Crystal	Symmetry	Theory	Remark	Result
Cs12Rb8Sn5Te10Se10	Pnma	ML-r2SCAN+rVV10	-	c-axis hole effective mass 6.4 mₑ
Cu₂Mg₃Si₃	Pmn2₁, no. 31	ML-r²SCAN	-	ε2 at 2 eV excluding the intraband (Drude) term 21.3
W₂SiC	P6₃/mmc, no. 194	ML-r²SCAN	probably metallic, and in good metals electrons carry most of the heat	κ_min 1.19 W/(m·K)
Te₁₃H₁₅ClO₇	P1, no. 1	ML-r2SCAN+rVV10 shifted to the HSE06 gap	-	predicted offset of the absorption onset above the band gap 0.114 eV